According to ML-r2SCAN with spin–orbit coupling, Tl2Mg3Cl8 [R-3m] has a SOC-induced spin-splitting parameter α (conduction band) of 0.0000 eV Å.

At the ML-r2SCAN level, Pt5ZnTi7La2 [P4/nmm] shows an absorptive part of the interband relative permittivity at 2 eV of 20.6.